Learned estimates of DFT results for possibly hypothetical materials:

[ML-HSE06 + SOC] GaP0.25As0.75–Sn0.09375Ge0.90625 heterointerface grown on Si0.5Ge0.5(001) (remark: this method failed a lab check): conduction band lineup (Ge0.90625Sn0.09375 measured from GaAs0.75P0.25) = -0.18 eV
[ML-r2SCAN+rVV10 with HSE06 band edges] I4/mcm Ni2B(110) on R-3m Bi2Te3(0001) (remark: this method failed a lab check): n-type SBH = -0.60 eV
[ML-r²SCAN] hexagonal Nb5Ge3: electron-phonon resistivity at 300 K = 90 μΩ-cm
[ML-r2SCAN+rVV10] CdBi2S4 (R-3m, rhombohedral), (0001) face: valence band maximum below the vacuum level = 6.50 eV